Machine-learning estimates, not calculations

ML-predicted DFT-HSE06 run on monoclinic hafnia in P21/c, Se_O–La_Hf (remark: shallow levels aren't counted) finished: trap level Et − Ev (+7/+5) = 0.28 eV